- Ga2Te3 (space group Cc): ML-r2SCAN and r2SCAN+rVV10 ε_0 − ε_∞ 3.08